Properties predicted by machine learning for known or invented materials (not calculations).

Q: What does ML-r²SCAN give for the (001) surface of TaMg5Si in P4/mmm?
A: The surface energy is 0.83 J/m2.

Q: What does ML-HSE06 give for glassy Te-Si-As (21 at.% Si and 12 at.% As, balance Te) (remark: a learned potential made the glass)?
A: The predicted gap without tail states is 1.56 eV.

Task: estimate the ML-r²SCAN result for a (111)-oriented monoclinic VFe₂Ni₆ surface in C2/m.
Answer: surface energy 2.56 J/m2

Q: What does ML-r2SCAN with HSE06's shift give for glassy S-Ge-Te (25 at.% Ge and 16 at.% Te, balance S) (remark: a learned potential made the glass; this method failed a lab check)?
A: The predicted Tauc gap is 1.61 eV.

Task: estimate the ML-r2SCAN+rVV10 result for glassy ZrHfON (34.8 at.% Zr, 3.4 at.% Hf, 32.1 at.% O and 29.6 at.% N) (remark: a learned potential made the glass).
Answer: Young's modulus 153 GPa

Q: What does ML-DD-RSH-CAM give for a Va_S center in monoclinic TmSH in P2₁/m (remark: further charges may be stable; 4f levels left out)?
A: The transition level above valence band (+1/0) is 2.36 eV.

Q: What does ML-r2SCAN with HSE06 band edges give for BeTe(001) with a BaGe overlayer (remark: this method failed a lab check)?
A: The electron barrier is 1.27 eV.

Q: What does ML-r2SCAN+rVV10 give for glassy tellurium aluminum titanium oxide (Al/(Te+Al+Ti) = 0.38, Ti/(Te+Al+Ti) = 0.04) (remark: a learned potential made the glass)?
A: The Young's modulus is 60 GPa.

Q: What does ML-r²SCAN give for a (10-1)-oriented monoclinic Tl₂Si₂O₅ surface in C2?
A: The ionization energy is 5.84 eV.

Q: What does ML-r²SCAN give for monoclinic TiMoIr₂Si₂ in C2?
A: The predicted band gap is 0.25 eV.

Task: estimate the ML-HSE06 result for a (10-1)-oriented monoclinic MgMnF₄ surface in P2₁/c (from the bulk band edges).
Answer: ionization energy 7.71 eV

Q: What does ML-r²SCAN give for Mo3V on amorphous SiO2 (remark: a learned potential made the glass)?
A: The unrelaxed work of separation is 1.89 J/m².

Q: What does ML-r²SCAN give for SeP2O8 in C2/c?
A: The mean electron mass is 1.57 m_e.

Task: estimate the ML-r2SCAN with HSE06 band edges result for F on Se's site in Sr2Bi2O2Se3 in C2/m (in the growth that favours it most) (remark: further charges may be stable).
Answer: formation energy with Fermi level in mid gap 1.02 eV

Q: What does ML-r2SCAN+rVV10 give for triclinic C₆H₄ZnSb₂O₅ in P-1?
A: The mean electron mass is 2.9 m_e.

Q: What does ML-r²SCAN give for orthorhombic Hf₅Co₂Te₂ in Cmcm?
A: The phonon-limited resistivity at 300 K is 135 μΩ cm.

Q: What does ML-r2SCAN+rVV10 give for glassy AlHfON (24.9 at.% Al, 14.6 at.% Hf, 48.4 at.% O and 12.1 at.% N) (remark: a learned potential made the glass)?
A: The formation energy is -2.99 eV/atom.

Q: What does ML-r2SCAN with HSE06 band edges give for diamond(100) with a Na overlayer (remark: this method failed a lab check)?
A: The electron barrier is 4.10 eV.

Task: estimate the ML-r2SCAN+rVV10 result for monoclinic SrIn₂Te₆Pt₂ in C2.
Answer: predicted band gap 0.65 eV

Q: What does ML-r2SCAN+rVV10 give for Sr8Sb3IrPt3N4 in I4mm?
A: The plasma frequency is 2.78 eV.

Q: What does ML-r2SCAN+rVV10 with HSE06 band edges give for F-43m GaP(110) on P-3m1 Ba3MgNb2O9(01-11)?
A: The valence offset (film less substrate) is 2.38 eV.

Q: What does ML-HSE06 give for a Va_Te center in monoclinic ordered CdTe₀.₅Se₀.₅ in Cm (remark: further charges may be stable)?
A: The transition level above valence band (0/-1) is 1.47 eV.

Task: estimate the ML-r²SCAN result for largely disordered MoSr deposited on HfSiO₄, with 2 interfacial O atoms per nm² (remark: a learned potential made the glass; this method failed a lab check).
Answer: effective work function 3.63 eV

Q: What does ML-r2SCAN+U give for a (101)-oriented tetragonal TiVO₄ surface in I4₁md (from the bulk band edges)?
A: The ionization energy is 6.37 eV.